ML-r²SCAN gives K4Pr2S4Se2Te (P2, #3) a hole mass of 1.03 m_0. ML-r²SCAN gives CuO7P2Zn (P6_3/mmc, #194) a hole mass of 4.2 m_0. ML-r²SCAN predicts that O4PtTb2 (Pnma, #62) has a hole mass of 2.94 m_0. ML-r2SCAN+rVV10 predicts that C15H14ClN (Cc, #9) has a hole mass of 9.5 m_0. ML-r²SCAN predicts that Rb3Ge3Te4S2 (I-42d) has a hole mass of 3.04 m_0. ML-r2SCAN+rVV10 gives Si17H13FO2 (P-1) a hole mass of 2.03 m_0. ML-r2SCAN+rVV10 gives GeH3I (Cmc2_1, #36) a hole mass of 1.31 m_0. ML-r2SCAN+rVV10, without spin-orbit coupling, averaged at 300 K, over all directions gives Mg3TeO6 (R-3) a mean hole effective mass mh* of 5.7 m_0. ML-r2SCAN+rVV10 gives Br6Cs2ErIn (Fm-3m, #225) a hole mass of 0.61 m_0. ML-r2SCAN+rVV10 predicts that As6Ba5Si2 (Pbam, #55) has a hole mass of 0.64 m_0. ML-r2SCAN+rVV10 gives CaCl6RbY (P-31c, #163) a hole mass of 8.3 m_0. ML-r2SCAN+rVV10 predicts that Br2H8N7 (P-1, #2) has a hole mass of 5.3 m_0. ML-r2SCAN+U predicts that K4Se4Te (P-1, #2) has a hole mass of 4.2 m_0. ML-r²SCAN predicts that BiCrGaO6 (P4_2nm, #102) has a hole mass of 3.9 m_0. ML-r2SCAN, averaged at 300 K, over all directions gives Ca2La3Se12YZr2 (Fd-3m, #227) a mean hole effective mass mh* of 0.94 m_0. ML-r2SCAN+U gives Ag2Cl7FeZn (Imma, #74) a hole mass of 2.52 m_0.